Surrogate-model predictions

Pm-3m Ba3SnO(111)/R-3m RbDyO2(10-14) interface by estimated r²SCAN+rVV10 (remark: this method failed a lab check: work of separation) => work of separation 0.95 J/m²
P-6m2 TaN(10-11)/Fm-3m CoSi2(111) interface by estimated r²SCAN+rVV10 => work of separation 3.64 J/m²
C2/m HgCdO2(100) on Fm-3m Li2Te(110) by estimated r²SCAN+rVV10 => work of separation 0.9 J/m²
P-6m2 WN(10-12)/I-43d Y2C3(100) interface by estimated r²SCAN+rVV10 => work of separation 3.65 J/m²
interface between Fe(110) and InTaO4(−111) (wolframite type) by estimated r²SCAN+rVV10 (remark: this method failed a lab check: a work of adhesion's change between two substrates) => work of separation 1.72 J/m²
I4/mmm MoSi2(101)/P4/nmm LaOCl(001) interface by estimated r²SCAN+rVV10 (remark: this method failed a lab check: work of separation) => work of separation 0.31 J/m²
P6_3/mmc Mg(0001)/Pm-3m YPd3(110) interface by estimated r²SCAN+rVV10 => work of separation 2.95 J/m²
Fm-3m Co(100)/Fd-3m La2Sn2O7(100) interface by estimated r²SCAN+rVV10 (remark: this method failed a lab check: work of separation) => work of separation 1.46 J/m²
interface between Pd(001) and MgTiO3(0001) (ilmenite type) by estimated r²SCAN+rVV10 (remark: this method failed a lab check: a work of adhesion's change between two substrates) => work of separation 1.01 J/m²
P-3m1 Ti2O(10-10)/Fm-3m K2Te(111) interface by estimated r²SCAN+rVV10 (remark: this method failed a lab check: work of separation) => work of separation 1 J/m²
F-43m NiMnSb(100)/R3m GeTe(11-20) interface by estimated r²SCAN+rVV10 (remark: this method failed a lab check: work of separation) => work of separation 1.86 J/m²
F-43m AlP(110)/P2_1/m HfSe3(001) interface by estimated r²SCAN+rVV10 => work of separation 0.36 J/m²
Im-3m K(100)/P-6m2 NbN(10-11) interface by estimated r²SCAN+rVV10 => work of separation 0.78 J/m²
Pnma Ru4Si3(001)/Pnnm FeAs2(010) interface by estimated r²SCAN+rVV10 (remark: this method failed a lab check: work of separation) => work of separation 2.66 J/m²
P6_3/mmc Zn(10-10)/F-43m ZnS(110) interface by estimated r²SCAN+rVV10 (remark: this method failed a lab check: work of separation) => work of separation 0.48 J/m²
I4_1/amd Sn(110)/P6_3/mcm Hf5Si3(10-10) interface by estimated r²SCAN+rVV10 => work of separation 2.75 J/m²
I-42d CuAlSe2(110) on P-4m2 Ga2AsP(112) [zincblende (110)] by estimated r²SCAN+rVV10 => work of separation 1.48 J/m²
Pm-3m Ti3AlN(110)/Pm-3m NdZn(110) interface by estimated r²SCAN+rVV10 => work of separation 2.95 J/m²
Pm-3m PaIr3(100)/P4_2/mnm RuO2(110) interface by estimated r²SCAN+rVV10 => work of separation 3.51 J/m²
P6/mmm SrAg5(0001) on P63/mmc Ru(0001) by estimated r²SCAN+rVV10 => work of separation 2.88 J/m²
Pmmn RuB2(001) on P6/mmm YSi2(10-11) by estimated r²SCAN+rVV10 => work of separation 3.19 J/m²
P6/mmm BaAg5(10-10) on P4/nmm LaCuOSe(100) by estimated r²SCAN+rVV10 (remark: this method failed a lab check: work of separation) => work of separation 1.04 J/m²
Pm-3m YMg(110) on Pmmn CuTe(001) by estimated r²SCAN+rVV10 => work of separation 1.71 J/m²
P6_3/mmc Co(10-10)/Pm-3m MgAg(110) interface by estimated r²SCAN+rVV10 => work of separation 2.77 J/m²
P4/mmm FeNi(100) on R-3m RbLuSe2(11-20) by estimated r²SCAN+rVV10 (remark: this method failed a lab check: work of separation) => work of separation 1.15 J/m²
P6_3/mmc Dy(0001)/P4_2/mnm MgH2(100) interface by estimated r²SCAN+rVV10 (remark: this method failed a lab check: work of separation) => work of separation 1.55 J/m²
P4_12_12 TeO2(110)/I4_1/a SrZnF4(112) interface by estimated r²SCAN+rVV10 => work of separation 0.6 J/m²
P6/mmm LaGa2(10-12)/Pa-3 ZnSe2(100) interface by estimated r²SCAN+rVV10 (remark: this method failed a lab check: work of separation) => work of separation 2.91 J/m²
Pm-3m NbIr3(110) on P4/mmm FePt(100) by estimated r²SCAN+rVV10 => work of separation 6.61 J/m²
Pmn2_1 Ag3AsS4(110)/P6_3mc GaN(10-10) interface by estimated r²SCAN+rVV10 => work of separation 0.93 J/m²
R-3m LiPb(01-12)/R-3m B6O(01-12) interface by estimated r²SCAN+rVV10 (remark: this method failed a lab check: work of separation) => work of separation 2.04 J/m²
interface between Al3Sc(111) and BaO-terminated BaSnO3(001) (cubic perovskite type) by estimated r²SCAN+rVV10 (remark: this method failed a lab check: a work of adhesion's change between two substrates) => work of separation 0.92 J/m²